# Values estimated by a neural network for materials that may not exist (not calculations)

| crystal | symmetry | theory | predicted Eg^dir (with SOC) [eV] |
|---|---|---|---|
| KTl2YBr6 | R3 | ML-r2SCAN+rVV10 | 3.9 |
| C18H36Br20N4 | P-1 | ML-DFT-HSE06 | 2.9 |
| CrSiSe3 | P-31m | ML-GW (G0W0 from r2SCAN) | 2.1 |
| Sr2Li2Y2S3O3 | P-1 | ML-r2SCAN+rVV10 | 3.2 |
| TlAlO3 | Pna21 | ML-DFT-r2SCAN | 1.4 |
| Rb3TaSe4 | Pnma | ML-DFT-HSE06 | 3.1 |
| BaY3F11 | Pmma | ML-DFT-HSE06 | 9.0 |
| Sc6UO12 | R-3 | ML-DFT-r2SCAN | 2.2 |
| Ca5Cu3Bi5Te15Rh2 | P21 | ML-r2SCAN+rVV10 | 0.4 |
| K4PbBr6 | R-3c | ML-r2SCAN+rVV10 | 3.4 |
| SrAu2As4 | Fddd | ML-DFT-HSE06 | 0.8 |
| ScCuRe2Si2SnO16 | P-1 | ML-DFT-HSE06 | 2.7 |
| Hf2GeN4 | Cmcm | ML-GW (G0W0 from HSE06) | 1.8 |
| C10H11AuBrN3 | P-1 | ML-r2SCAN+rVV10 | 3.1 |
| Sn4H16C14S9 | I41md | ML-r2SCAN+rVV10 | 1.9 |
| K3Ga3ZrTe8 | R-3m | ML-r2SCAN+rVV10 | 0.2 |
| C3H9Cl2PFe | P21/c | ML-r2SCAN+rVV10 | 2.0 |
| KBaP | Amm2 | ML-DFT-HSE06 | 1.3 |
| CdZrV2O8 | I-4m2 | ML-DFT-HSE06 | 4.1 |
| Cs2Li3TlRhF9 | Fm-3m | ML-DFT-r2SCAN | 2.7 |
| Cs4Li2In2P2S13 | I-42m | ML-r2SCAN+rVV10 | 2.7 |
| BaGe2Te3 | C2/c | ML-DFT-HSE06 | 1.4 |
| SeO3 (selenium trioxide) | C2/m | ML-DFT-HSE06 | 4.7 |
| Cd4Se3S | Pmm2 | ML-DFT-HSE06 | 1.5 |
| RbBaAs | F-43m | ML-GW (G0W0 from r2SCAN) | 1.9 |
| Ca2Nb2S3N2O | P3221 | ML-GW (G0W0 from r2SCAN) | 2.3 |
| Tl3Gd2BiS6 | C2/m | ML-DFT-HSE06 | 1.7 |
| Ca8W3Re2O24 | R-3m | ML-DFT-HSE06 | 3.0 |
| KRbUO4 | Cm | ML-r2SCAN+rVV10 | 1.8 |
| C10H11SnIN3 | P-1 | ML-r2SCAN+rVV10 | 2.1 |
| Bi6TeO12 | R-3 | ML-DFT-HSE06 | 3.5 |